Ra3CaSb2O9(001) (C2/c), from the bulk band edges | ML-r²SCAN | IP 4.81 eV
Ca4Mg2MoW2Se15 (P-1), (100) surface, from the bulk band edges | ML-r²SCAN | IP 5.67 eV
barium praseodymium nickel oxide BaPr2NiO5 (Immm), (010) facet, from the bulk band edges | ML-HSE (remark: 4f levels left out) | IP 5.98 eV
scandium cobalt fluoride Sc2CoF8 (C2/m), (111) facet, from the bulk band edges | ML-r2SCAN+U | IP 7.08 eV
copper vanadium oxide Cu3VO4 (I-42m), (211) facet, from the bulk band edges | ML-r²SCAN | IP 4.98 eV
AgMnScCl6 (P-31c), (0001) surface, from the bulk band edges | ML-HSE | IP 7.42 eV
potassium americium molybdenum oxide K5AmMo4O16 (P2/m), (100) facet, from the bulk band edges | ML-HSE | IP 5.08 eV
orthorhombic Sb2O3(010) (Pccn), from the bulk band edges | ML-HSE | IP 6.02 eV